# Output of a DFT surrogate for real and hypothetical materials

Task: estimate the ML-r2SCAN with hybrid band edges result for a-Zn<sub>0.9</sub>Sc<sub>0.1</sub>O<sub>1.05</sub>/GaN (remark: a learned potential made the glass; this method failed a lab check).
Answer: electron barrier -0.50 eV

Task: estimate the ML-r2SCAN with hybrid band edges result for a-Ta<sub>0.9</sub>Nb<sub>0.1</sub>O<sub>2.5</sub>/3C-SiC (remark: a learned potential made the glass; this method failed a lab check).
Answer: electron barrier 1.20 eV

Task: estimate the ML-r2SCAN with hybrid band edges result for amorphous Zn0.8Hf0.2O1.2 on Ge (remark: a learned potential made the glass; this method failed a lab check).
Answer: electron barrier 0.75 eV

Q: What does ML-r2SCAN with hybrid band edges give for a-Ga<sub>0.5</sub>Ta<sub>0.5</sub>O<sub>1.45</sub>N<sub>0.36</sub>/InGaAs<sub>2</sub> (remark: a learned potential made the glass; this method failed a lab check)?
A: The electron barrier is 1.90 eV.

Task: estimate the ML-r2SCAN with hybrid band edges result for a-Y<sub>2</sub>O<sub>3</sub>/Ge (remark: a learned potential made the glass; this method failed a lab check).
Answer: electron barrier 2.40 eV

Q: What does ML-r2SCAN with hybrid band edges give for amorphous Ti0.9Si0.1O2 on AlGaAs2 (remark: a learned potential made the glass; this method failed a lab check)?
A: The electron barrier is -0.03 eV.

Q: What does ML-r2SCAN with hybrid band edges give for a-B<sub>0.5</sub>Ga<sub>0.5</sub>O<sub>0.91</sub>N<sub>0.39</sub>/InAlAs<sub>2</sub> (remark: a learned potential made the glass; this method failed a lab check)?
A: The electron barrier is 1.31 eV.

Q: What does ML-r2SCAN with hybrid band edges give for a-Hf<sub>0.5</sub>Sc<sub>0.5</sub>O<sub>1.27</sub>N<sub>0.32</sub>/WSe<sub>2</sub> monolayer (remark: a learned potential made the glass; this method failed a lab check)?
A: The electron barrier is 1.66 eV.

Q: What does ML-r2SCAN with hybrid band edges give for amorphous Ac0.7Si0.3O1.65 on GaN (remark: a learned potential made the glass; this method failed a lab check)?
A: The electron barrier is 2.13 eV.

Q: What does ML-r2SCAN with hybrid band edges give for amorphous La0.6Ba0.4O1.3 on monolayer MoS2 (remark: a learned potential made the glass; this method failed a lab check)?
A: The electron barrier is 3.38 eV.

Q: What does ML-r2SCAN with hybrid band edges give for amorphous Hf0.9Ti0.1O2 on monolayer MoTe2 (remark: a learned potential made the glass; this method failed a lab check)?
A: The electron barrier is 1.37 eV.

Task: estimate the ML-r2SCAN with hybrid band edges result for amorphous Lu0.8Y0.2O1.5 on 4H-SiC (remark: a learned potential made the glass; this method failed a lab check).
Answer: electron barrier -0.07 eV